These calculated values have been blurred a little, so none is exact

With approximate HSE06, we obtain for the Ga_Si-In_Si complex in diamond cubic Si a binding energy (positive if they attract) (Ga_Si(-1) + In_Si(0) + h⁺ → Ga_Si–In_Si(0)) of 0.95 eV.
Calculations on Br migration by the interstitial mechanism in HfZrO4 (Pc) (ordered ferroelectric, charge -1) with approximate r²SCAN (remark: In r2SCAN a form with the displaced host atom further from the guest, or the host further rearranged, lies up to 0.6 eV below the lowest compact form) yield a migration barrier (along [1 0 0]) of 0.98 eV.